Task: estimate the ML model of the study of a defect (r2SCAN+rVV10, against HSE06's band edges) result for Cu in an interstitial position (Cuᵢ) in InCd₂AgSe₂S₂ (Cm) (remark: further charges may be stable).
Answer: defect's formation energy in mid-gap, under the growth that favours it 0.8 eV

Task: estimate the ML-r2SCAN+rVV10 with HSE06 band edges result for an Ag antisite on the Mg site (AgMg) in Ag₉Mg₁₂Na₂KSb₁₂ (R3) (under the most favorable growth conditions for the defect) (remark: further charges may be stable).
Answer: formation energy with Fermi level in mid gap 0.0 eV

Task: estimate the ML-r2SCAN with HSE06 band edges result for substitutional Si on the vanadium site (Si_V) in VAlO₄ (P-1) (under the most favorable growth conditions for the defect) (remark: further charges may be stable).
Answer: formation energy with Fermi level in mid gap 0.9 eV

Q: What does ML-r2SCAN with HSE06 band edges give for a Si vacancy (VSi) in SnRbCsSiTe₄ (P2₁/c) (under the most favorable growth conditions for the defect) (remark: further charges may be stable)?
A: The formation energy with Fermi level in mid gap is 1.1 eV.

Task: estimate the ML-r2SCAN with HSE06 band edges result for substitutional Sn on the Sb site (SnSb) in RbSbBrF₃ (P-1) (under the most favorable growth conditions for the defect) (remark: further charges may be stable).
Answer: formation energy with Fermi level in mid gap 0.6 eV

Q: What does ML-r2SCAN with HSE06 band edges give for O on Bi's site in Hf3Ni4Bi4 (I-42m) (in the growth that favours it most) (remark: further charges may be stable)?
A: The formation energy with Fermi level in mid gap is 5.5 eV.

Task: estimate the ML-r2SCAN with HSE06 band edges result for substitutional Nb on the W site (NbW) in orthorhombic WO₃ (Pbcn) (under the most favorable growth conditions for the defect) (remark: further charges may be stable).
Answer: formation energy with Fermi level in mid gap 1.4 eV

Q: What does ML-r2SCAN with HSE06 band edges give for S on F's site in SrAlF5 (C2/c) (in the growth that favours it most) (remark: further charges may be stable)?
A: The formation energy with Fermi level in mid gap is 2.5 eV.

Q: What does ML-r2SCAN with HSE06 band edges give for La in an interstitial position (Laᵢ) in Y₂O₃ (C2/m) (under the most favorable growth conditions for the defect) (remark: further charges may be stable)?
A: The formation energy with Fermi level in mid gap is 1.5 eV.

Q: What does ML-r2SCAN with HSE06 band edges give for substitutional O on the N site (ON) in zinc-blende AlN (under the most favorable growth conditions for the defect) (remark: further charges may be stable)?
A: The formation energy with Fermi level in mid gap is -0.8 eV.

Q: What does ML-r2SCAN with HSE06 band edges give for substitutional N on the S site (NS) in SnAg₂GeS₄ (Pmn2₁) (under the most favorable growth conditions for the defect) (remark: further charges may be stable)?
A: The formation energy with Fermi level in mid gap is 2.3 eV.

Q: What does ML-r2SCAN with HSE06 band edges give for substitutional N on the S site (NS) in ordered Mg₀.₂₅Zn₀.₇₅S (I-42m) (under the most favorable growth conditions for the defect) (remark: further charges may be stable)?
A: The formation energy with Fermi level in mid gap is 1.7 eV.

Task: estimate the ML-r2SCAN+rVV10 with HSE06 band edges result for H in an interstitial position (Hᵢ) in Bi₃Mg₃La (R-3) (under the most favorable growth conditions for the defect) (remark: further charges may be stable).
Answer: formation energy with Fermi level in mid gap 1.0 eV

Q: What does an ML model of the study of a defect (r2SCAN+rVV10, against HSE06's band edges) give for N in an interstitial position (Nᵢ) in GaBeSbTe (R3m) (remark: further charges may be stable)?
A: The defect's formation energy in mid-gap, under the growth that favours it is 3.6 eV.

Task: estimate the ML-r2SCAN with HSE06 band edges result for a Sc vacancy (VSc) in Al₃ScO₆ (R-3) (under the most favorable growth conditions for the defect) (remark: further charges may be stable).
Answer: formation energy with Fermi level in mid gap 0.9 eV

Task: estimate the ML-r2SCAN with HSE06 band edges result for an O self-interstitial (Oᵢ) in IrS₂O₈ (C2/m) (under the most favorable growth conditions for the defect) (remark: further charges may be stable).
Answer: formation energy with Fermi level in mid gap 2.0 eV